Estimated by a model fitted to DFT

1. alpha-Al2O3 (R-3c), vacant Al site paired with a Cu interstitial: estimated HSE06 binding energy (positive if they attract) (Fermi level at the valence band's top) 0.18 eV
2. ferroelectric orthorhombic HfO2, interstitial H next to interstitial Mn: ML-estimated HSE06 binding energy (positive if they attract) (H_i(+1) + Mn_i(+1) → H_i–Mn_i(+2)) 0.03 eV
3. crystalline InGaZnO4, with Ga and Zn ordered in rows, Ge on Ga's site next to a vacancy of In: estimated HSE06 binding energy for Ge_Ga(+1) + v_In(-3) → Ge_Ga–v_In(-2) 0.97 eV